Surrogate-model predictions

| compound | theory | remark | work of separation [J m-2] |
|---|---|---|---|
| YPt2(111) grown on MoP(10-10) | estimated r2SCAN+rVV10 | - | 3.03 |
| ZrSi2(010) grown on TlBr(110) | estimated r2SCAN+rVV10 | this method failed a lab check: work of separation | 1.18 |
| MgAl2O4(110) grown on MgNb2O6(010) | estimated r2SCAN+rVV10 | - | 1.17 |
| YPt2(111) grown on CeO2(110) | estimated r2SCAN+rVV10 | this method failed a lab check: work of separation | 2.49 |
| Cmcm CaAg(001) on Fd-3m Si(111) | estimated r2SCAN+rVV10 | this method failed a lab check: work of separation | 2.4 |
| MgMoN2(0001) grown on SrO2(001) | estimated r2SCAN+rVV10 | - | 2.66 |
| KYS2(0001) grown on CaH2(001) | estimated r2SCAN+rVV10 | - | 0.25 |
| Cmcm TaB(111) on I4/mcm Mo2B(001) | estimated r2SCAN+rVV10 | - | 5.68 |
| Cu(100) grown on Ba2SnO4(001) | estimated r2SCAN+rVV10 | this method failed a lab check: work of separation | 0.75 |
| YCu5(10-10) grown on Si(100) | estimated r2SCAN+rVV10 | this method failed a lab check: work of separation | 3.08 |
| Pd4Se(100) grown on K2PtS2(011) | estimated r2SCAN+rVV10 | this method failed a lab check: work of separation | 1.18 |
| ZrTe3(001) grown on Ag(100) | estimated r2SCAN+rVV10 | - | 1.03 |
| Ni3P(100) grown on ThOSe(001) | estimated r2SCAN+rVV10 | this method failed a lab check: work of separation | 1.18 |
| P213 RuGe(100) on Fd-3m ZnAl2S4(110) | estimated r2SCAN+rVV10 | - | 0.97 |
| TaN(10-10) (P-62m) grown on Ti(10-10) | estimated r2SCAN+rVV10 | - | 5.68 |
| Ti(10-10) grown on CaMoO4(101) | estimated r2SCAN+rVV10 | this method failed a lab check: work of separation | 2.54 |
| BaAg5(0001) grown on Fe3O4(111) | estimated r2SCAN+rVV10 | - | 2.02 |
| RhTe(10-10) grown on ZrTe3(10-1) | estimated r2SCAN+rVV10 | - | 0.57 |
| Ta2B(211) grown on HoS(100) | estimated r2SCAN+rVV10 | - | 2.17 |
| NiGe(101) grown on SiSe2(010) | estimated r2SCAN+rVV10 | this method failed a lab check: work of separation | 0.54 |
| Ag(100) grown on body-centered cubic W(111) | estimated r2SCAN+rVV10 | - | 2.87 |
| Fm-3m YSb(100) on R-3m AgScO2(01-12) | estimated r2SCAN+rVV10 | this method failed a lab check: work of separation | 1.15 |
| Ir2Si(001) grown on NdOBr(001) | estimated r2SCAN+rVV10 | this method failed a lab check: work of separation | 0.43 |
| PtSe2(0001) grown on TiAl(101) | estimated r2SCAN+rVV10 | - | 1.53 |
| I4/mmm Mn3Ga(001) on I-42m Cu2CdGeTe4(001) | estimated r2SCAN+rVV10 | this method failed a lab check: work of separation | 1.9 |
| BeO2H2(011) grown on BaGeO3(001) | estimated r2SCAN+rVV10 | - | 0.82 |
| LuMg(110) grown on Mg2Sn(110) | estimated r2SCAN+rVV10 | this method failed a lab check: work of separation | 1.65 |
| V3B2(110) grown on BeS(110) | estimated r2SCAN+rVV10 | this method failed a lab check: work of separation | 2.45 |
| Fm-3m ZrB12(100) on I4/mmm Mn2Au(001) | estimated r2SCAN+rVV10 | - | 4.11 |
| Sr2Nb2O7(010) grown on LaSF(001) | estimated r2SCAN+rVV10 | - | 0.45 |
| TiSi2(010) (Cmcm) grown on CrB4(101) | estimated r2SCAN+rVV10 | - | 3.51 |
| Imm2 Cu2SnTe3(101) on R-3m Sb2Te3(0001) | estimated r2SCAN+rVV10 | this method failed a lab check: work of separation | 0.4 |